GeAl2C2 [P4/mbm]
functional: ML-r2SCAN meta-GGA
bulk elastic modulus: 148 GPa